Task: estimate the ML-HSE06 result for interstitial Gd in Gd2W3O12 (Pbcn) (remark: further charges may be stable).
Answer: (−/0) acceptor level below the conduction band 0.5 eV